Estimates, from a fitted model

For each compound: ML-estimated band gap [eV]; ML-estimated temperature of fusion [kelvins]; ML-estimated room-temperature thermal conductivity [W/mK]
K₃Tb(OS₄)₂ 2.58 728 1.0
AgBi0.9Gd0.1SeO 1.06 1195 0.55
Cd₂GeSe₄ 1.83 1126 1.3
Ag₀.₉₇Cu₀.₀₃AuSe₄ 0.66 821 1.0
KSr0.99Ba0.01PS4 3.88 1145 1.2
Sn₀.₉Bi₀.₁S 0.92 954 0.70
Hg0.91Cd0.09Te (F-43m) 0.16 907 1.0
Cs₆ScAg₃Br₁₂ 3.53 767 0.27
ZrTe2Ni2Se2 0.21 1283 2.4
In₃CsTe₅ 1.55 981 0.55
Na0.25K2.75Al2As3 1.59 1182 1.6
Na₇Au₅Se₆ 1.84 929 1.1
Lu₂SeO₄ 3.99 1800 2.3
Rb₅Be₄F₁₃ 10.06 831 1.6
In₃.₉Sn₀.₁Cu₂Te₇ 0.97 1004 2.0
RuWO₄ 0.85 1692 7.3
Tl₆SeBr₄ 1.94 687 0.32
GaAs₀.₉₈N₀.₀₂ 1.27 1412 19
Tl₀.₀₀₂Cu₀.₀₀₈Sb₂Te₃ 0.29 858 1.3
RbLa₃GeSe₇ 2.18 1454 0.63
Ga0.26In0.74As0.3N0.7 0.66 1374 10
GdMg₀.₉₈Sr₀.₀₂PO 2.25 2101 3.5
Sb₂Se₁.₁S₁.₉ 1.35 833 1.1
BaSrSeF 2.62 1576 9
GaAgSO 2.51 1247 1.2
La₂MnSn₂WO₁₀ 2.30 1629 1.8
Te₀.₁₃PbSe₀.₈₇ 0.19 1277 1.2
SrSb₄Se₇ 0.92 988 0.73
La₂MnNi₀.₄Co₀.₆O₆ 1.23 1858 2.5
orthorhombic Rb₀.₂₇Cs₀.₇₃PbI₃ (Pnma, No. 62) 1.91 715 0.23
Sn₂GeSe₄ 1.16 835 0.75
Cd(Ga15Se23)2 2.26 1277 1.9